Estimates from a network trained on simulations for materials that may not exist.

When BaRa3Na8P16O48 [P4/nbm, No. 125] is calculated with ML-r²SCAN, the ε_inf is 2.5.

We ran ML-r2SCAN+rVV10 on Tl(0001)/LaOBr(001) (remark: this method failed a lab check) and found that its ideal work of separation (W_sep) is 0.3 J m⁻².

When glassy silicon strontium germanium oxide (Si0.38Sr0.35Ge0.27O1.65) is calculated with ML-r²SCAN (remark: a learned potential made the glass), the static relative permittivity εr is 8.

When the SrRhGe3(131) surface [Cmmm, No. 65] is calculated with ML-r²SCAN, the surface energy is 0.9 J m⁻².